Estimates, from a fitted model

Columns: ML-estimated shear modulus [GPa]; ML-estimated volume per atom [Å³]; ML-estimated bulk modulus [GPa]; ML-estimated highest phonon frequency [THz]
NdSi2Rh3 (P6/mmm, #191), 100 15.99 177 12.2
Cu0.7Rb0.3MgSb, 23 25.1 37.3 8.09
Fe3Pb4IO8, 30 15.94 75 19.1
Hf3InCN, 110 15.22 193 18.5
Ge2Cr, 90 14.39 118 8.04
Co2ZnSi, 90 11.30 193 10.8
SrBaAg2P2, 36 24.4 55 7.08
TlHgSb3S6, 13 25.4 24.3 10.1